CsAsO2 in P212121
functional: ML-HSE06 hybrid DFT
ΔEf: -1.48 eV per atom

CsU2O6 in P4mm
functional: ML-r²SCAN+U
ΔEf: -3.21 eV per atom

Zr4TiZn18Ga15Mo12 in Fm-3m
functional: ML-r2SCAN meta-GGA
ΔEf: -0.23 eV per atom

LiNiSn in Pmmn
functional: ML-DFT (PBEsol)
ΔEf: -0.30 eV per atom